Neural-network predictions for real and hypothetical materials (not first-principles results)

crystal	functional	result
CaMg2As2 (0001) on a ScTaO4 (010) substrate	ML-r2SCAN+rVV10 with HSE06 band edges	valence band lineup (CaMg2As2 measured from ScTaO4) 4.39 eV
SrO (100) on a Sb2TeSe2 (0001) substrate	ML-r2SCAN+rVV10 with HSE06 band edges	valence band lineup (SrO measured from Sb2TeSe2) -0.35 eV